Values estimated by a neural network for real and hypothetical materials

Formula & Functional & Remark & Result \\
\hline
GaAsSb (Sb fraction 0.4375)–AlGaAs (Al fraction 0.875) heterointerface grown on InP(001) & ML-HSE06 + SOC & this method failed a lab check & conduction-band edge of Al0.875Ga0.125As above that of GaAs0.5625Sb0.4375 0.20 eV \\
InAs0.0625P0.9375/In0.25Al0.75As0.6875Sb0.3125 on Ge(110) & ML-HSE06 + SOC & this method failed a lab check & conduction-band edge of In0.25Al0.75As0.6875Sb0.3125 above that of InAs0.0625P0.9375 0.19 eV \\
Zn0.1875Cd0.8125S0.625Se0.375–AlGaAs (Al fraction 0.8125) heterointerface grown on In0.0625Ga0.9375As(001) & ML-HSE06 + SOC & this method failed a lab check & conduction-band edge of Al0.8125Ga0.1875As above that of Zn0.1875Cd0.8125S0.625Se0.375 0.89 eV \\
AlAs–InGaAs (In fraction 0.375) heterointerface grown on AlAs(001) & ML-HSE06 + SOC & this method failed a lab check & conduction-band edge of In0.375Ga0.625As above that of AlAs -0.46 eV \\
GaPSb (Sb fraction 0.5)–In0.9375Al0.0625As0.375P0.625 heterointerface grown on InP(110) & ML-HSE06 + SOC & this method failed a lab check & conduction-band edge of In0.9375Al0.0625As0.375P0.625 above that of GaP0.5Sb0.5 -0.37 eV \\
SiGe (Ge fraction 0.09375)–GaAs0.75P0.125Sb0.125 heterointerface grown on Ge(001) & ML-HSE06 + SOC & this method failed a lab check & conduction-band edge of GaAs0.75P0.125Sb0.125 above that of Si0.90625Ge0.09375 0.68 eV \\
Cd0.5Mg0.5S0.6875Te0.3125/GaAs on GaSb(001) & ML-HSE06 + SOC & this method failed a lab check & conduction-band edge of GaAs above that of Cd0.5Mg0.5S0.6875Te0.3125 -0.58 eV \\
CdSSe (Se fraction 0.4375)–In0.4375Al0.5625P0.625Sb0.375 heterointerface grown on InP(001) & ML-HSE06 + SOC & this method failed a lab check & conduction-band edge of In0.4375Al0.5625P0.625Sb0.375 above that of CdS0.5625Se0.4375 0.96 eV \\
InGaSb (In fraction 0.125)–InGaP (In fraction 0.5625) heterointerface grown on In0.75Al0.25As(001) & ML-HSE06 + SOC & this method failed a lab check & conduction-band edge of In0.5625Ga0.4375P above that of In0.125Ga0.875Sb -0.34 eV \\
InAs–AlAsSb (Sb fraction 0.25) heterointerface grown on In0.75Ga0.25As(001) & ML-HSE06 + SOC & this method failed a lab check & conduction-band edge of AlAs0.75Sb0.25 above that of InAs 0.90 eV \\
Ge–Si0.6875Ge0.28125Sn0.03125 heterointerface grown on InP(001) & ML-HSE06 + SOC & this method failed a lab check & conduction-band edge of Si0.6875Ge0.28125Sn0.03125 above that of Ge -0.21 eV \\
InGaAs (In fraction 0.125)–AlGaAs (Al fraction 0.6875) heterointerface grown on InP(001) & ML-HSE06 + SOC & this method failed a lab check & conduction-band edge of Al0.6875Ga0.3125As above that of In0.125Ga0.875As 0.60 eV \\